Estimates for ideal, clean interfaces

Crystal & Method & Remark & Result \\
\hline
Imm2 Cu2GeTe3(010) on P42/nmc HfO2(100) & estimated r²SCAN+rVV10 & this method failed a lab check: work of separation & separation work 0.45 J/m² \\
Fd-3m TiW(111) [bcc (111)] on Pm-3m TaIr3(100) & estimated r²SCAN+rVV10 & - & separation work 5.89 J/m² \\
TaN (10-10) [P-6m2] with a W5Si3-type V5Si3 (100) overlayer & estimated r²SCAN+rVV10 & - & separation work 3.75 J/m² \\
rhombohedral Ca2Pt3O8 (0001) with a γ-Ni (111) overlayer & estimated r²SCAN+rVV10 & this method failed a lab check: work of separation & separation work 0.71 J/m² \\
tetragonal YSi2 (001) with a cubic Ir (100) overlayer & estimated r²SCAN+rVV10 & - & separation work 6.72 J/m² \\
L12-ordered CuAu3 (100) with a monoclinic Cu6Sn5 (100) overlayer & estimated r²SCAN+rVV10 & - & separation work 2.37 J/m² \\
Ta(110) on Sr-ended SrSnO3(010) (orthorhombic perovskite structure) & estimated r²SCAN+rVV10 & this method failed a lab check: a work of adhesion's change between two substrates & ideal work of separation (W_sep) 1.61 J/m² \\
cubic Nb3Pt (111) with a H-phase Ti2AlN (0001) overlayer & estimated r²SCAN+rVV10 & - & separation work 4.38 J/m² \\
trigonal NiTe2 (0001) with an orthorhombic MoP2 (111) overlayer & estimated r²SCAN+rVV10 & - & separation work 0.93 J/m² \\
β-silicon nitride-type Si3N4 (0001) covered by La (001) & estimated r²SCAN+rVV10 & this method failed its lab check & ideal work of separation (W_sep) 2.62 J/m² \\
hexagonal SrPd5 (10-10) with a tetragonal CuAu (110) overlayer & estimated r²SCAN+rVV10 & - & separation work 2.92 J/m² \\
α-CaF2 (111) with a hexagonal SrAg5 (0001) overlayer & estimated r²SCAN+rVV10 & this method failed a lab check: work of separation & separation work 0.57 J/m² \\
face-centered cubic Al (111) with a hexagonal MgB2 (0001) overlayer & estimated r²SCAN+rVV10 & - & separation work 3.36 J/m² \\
zircon-type ThSiO4 (110) with a hexagonal ZnO (10-10) overlayer & estimated r²SCAN+rVV10 & - & separation work 1.18 J/m² \\
L12-ordered CuAu3 (110) with a rhombohedral MoB2 (10-14) overlayer & estimated r²SCAN+rVV10 & - & separation work 2.71 J/m² \\
face-centered cubic Au (110) with a tetragonal Ta2Ni (211) overlayer & estimated r²SCAN+rVV10 & - & separation work 3.84 J/m² \\